Estimates from a network trained on simulations for materials that may not exist (not calculations).

crystal & space group & case & functional & remark & result \\
\hline
amorphous Te20Si19S61 & - & - & ML-r2SCAN+D3 & a learned potential made the glass & predicted E$_{g}$ excluding tail states 1.80 eV \\
Sr$_{3}$Te$_{2}$O$_{9}$ & P6$_{3}$/mmc, #194 & chromium-for-strontium substitution & ML-r2SCAN with HSE06 band edges & further charges may be stable & (0/-1) acceptor level above the valence band 3.78 eV \\
Hf$_{2}$OsPd & Fm$\bar{3}$m, #225 & - & ML-r2SCAN & - & elastic shear modulus 54 GPa \\
C$_{6}$H$_{8}$I$_{4}$N$_{4}$Pb & C2/c, #15 & neutral hydrogen vacancy defect, in the hydrogen-rich limit & ML-r2SCAN & - & energy of formation 1.98 eV \\
Sr$_{2}$Na$_{2}$SeTeF$_{2}$ & P4mm, #99 & sodium vacancy (Vac$_\text{Na}$) diffusion, ion charge: 1, path: the easiest & ML-HSE06 on a learned potential's paths & - & migration barrier 0.37 eV \\
yttrium in rhodium at 600 K & - & - & ML-r2SCAN & - & segregation free energy at grain boundaries (ΔF$_{seg}$) -1.20 eV \\
Li$_{2}$CrW$_{2}$O$_{8}$ & P$\bar{1}$, #2 & - & ML-r2SCAN+U & - & hole effective mass m$_{h}$* 9.5 m0 \\
BaGeSe$_{2}$ & Pmc2$_{1}$, #26 & - & ML-r2SCAN and r2SCAN+rVV10 & - & ε$_{s}$ 18.0 \\
ScHf$_{6}$TaGe$_{16}$(11$\bar{1}$) surface & C2, #5 & - & ML-r2SCAN & - & surface energy γ 1.30 J/m2 \\
CdTe/GaSb interface on GaSb(001) & - & - & ML-HSE06+SOC & this method failed a lab check & valence band discontinuity ΔE$_{v}$ (positive if higher in CdTe) -0.54 eV \\
VMn$_{2}$O$_{6}$(100) surface & P$\bar{4}$2$_{1}$m, #113 & - & ML-r2SCAN & - & surface energy γ 0.90 J/m2 \\
Ni6ZnNb & Cm & - & ML-r2SCAN & - & predicted electronic band gap 0.00 eV \\
BaLa2ZnO5 & I4/mcm & Li on Zn's site & ML-r2SCAN with HSE06 band edges & further charges may be stable & (+1/0) donor level above the valence band 0.54 eV \\
LaSbON$_{2}$(110) surface & Fmmm, #69 & from the bulk band edges & ML-r2SCAN & - & ionization potential 4.68 eV \\
GaCuAg$_{4}$F$_{16}$ & Cm, #8 & - & ML-r2SCAN & - & hole effective mass m$_{h}$* 5.7 m0 \\
GaAs/Al$_{0.375}$Ga$_{0.625}$As interface on InP(001) & - & - & ML-HSE06+SOC & this method failed a lab check & valence band discontinuity ΔE$_{v}$ (positive if higher in GaAs) 0.21 eV \\